Estimated by a model fitted to DFT

{"formula": "ferroelectric orthorhombic HfO2", "case": "Al at a Hf site beside Ag replacing a Hf atom", "xc": "ML-estimated HSE06", "stabilization energy of the pair in Ag_Hf(-1) + Al_Hf(-1) → Ag_Hf–Al_Hf(-2) [eV]": 0.82}
{"formula": "4H-SiC", "case": "Ga on Si's site next to interstitial Si", "xc": "ML-predicted HSE06", "remark": "shallow levels aren't counted", "transition level above valence band (+1/0) [eV]": 2.62}